Estimates from a network trained on simulations for materials that may not exist (not simulated directly).

Crystal, Space group, Functional, Static dielectric constant
BiCrTiO₆, "P-42m, No. 111", ML-r2SCAN meta-GGA, 39